Values estimated by a neural network (not simulated directly)

Compound	Space group	Case	Functional	Remark	Result
a-Be₀.₇Y₀.₃O₁.₁₅/SiGe interface	-	-	ML-r²SCAN with hybrid band edges	a learned potential made the glass; this method failed a lab check	electron tunneling barrier 2.8 eV
orthorhombic GeO₄Ti	Cmmm	-	ML-DFT (r2SCAN)	-	rigidity modulus 133 GPa
hexagonal Co₃Cu₂Ho	P6/mmm	-	ML-DFT (r2SCAN)	-	intraband plasma frequency 4.0 eV
cubic AlN₃Sr₃	Pa3̄	(100) facet	ML-DFT (r2SCAN)	-	IP 2.0 eV
orthorhombic AsGaSiSn	Pmn2₁	-	ML-r²SCAN+rVV10	-	heat of formation -0.1 eV/atom
rhombohedral Po₄S₃	R3̄m	-	ML-r²SCAN+rVV10	-	rigidity modulus 16 GPa
amorphous Si36S64	-	-	ML-hybrid DFT (HSE06)	a learned potential made the glass	predicted E_g (without band tails) 3.7 eV
Na(110)–β-gallia-type Al₂O₃(100) interface	-	-	ML-r²SCAN+rVV10 with HSE06 band edges	-	Schottky barrier to the conduction band 1.2 eV
PbZrₓGe₁₋ₓO₃ (x = 0.75)/BaSnₓGe₁₋ₓO₃ (x = 0.25) (substrate: Ca₀.₅Pb₀.₅HfO₃(001))	-	-	an ML model of a dielectric-dependent hybrid + SOC	this method failed a lab check	valence band step from the second layer to the first layer 0.8 eV
cubic RuZnZr₂	Fm3̄m	-	ML-DFT-PBEsol	-	B_0 154 GPa
monoclinic AgGeO₅Sb	C2/c	substitutional tin on the antimony site	ML-r²SCAN with HSE06 band edges	further charges may be stable	(−1/0) CTL above the VBM 1.1 eV
orthorhombic Ni₃O₆Pd	Imm2	-	ML-hybrid DFT (HSE06)	-	predicted energy band gap 0.8 eV